Formula & Functional & Unrelaxed separation energy per unit area [J m⁻²] \\
\hline
monolayer PdS2 on Au(100) & ML-r²SCAN+rVV10 & 0.79 \\